Machine-learning estimates, not calculations

I4/mmm Y2BiO2(101)/P21/m HfS3(001) stack by ML-estimated r2SCAN+rVV10 (remark: this method failed a lab check: work of separation) -> ideal work of separation 0.92 J/m^2
Cmc21 Ca3Ti2O7(110) on Pna21 CdP2(100) by ML-estimated r2SCAN+rVV10 -> ideal work of separation 0.83 J/m^2
P63/mmc Zr(10-11) on I-42m Cu2CdSiTe4(001) by ML-estimated r2SCAN+rVV10 (remark: this method failed a lab check: work of separation) -> ideal work of separation 2.35 J/m^2
R-3m Y2C(0001)/P6/mmm TaB2(0001) stack by ML-estimated r2SCAN+rVV10 -> ideal work of separation 4.08 J/m^2
R-3m CdCl2(0001) on R-3c InF3(0001) by ML-estimated r2SCAN+rVV10 -> ideal work of separation 0.1 J/m^2
P63/mmc InSe(0001)/P42/nmc ZrO2(100) stack by ML-estimated r2SCAN+rVV10 -> ideal work of separation 0.49 J/m^2
P-6m2 TaN(10-11)/Pm-3m MgPd(111) stack by ML-estimated r2SCAN+rVV10 -> ideal work of separation 3.36 J/m^2
Fd-3m YNi2(110)/Cmcm HfSi2(010) stack by ML-estimated r2SCAN+rVV10 -> ideal work of separation 4.15 J/m^2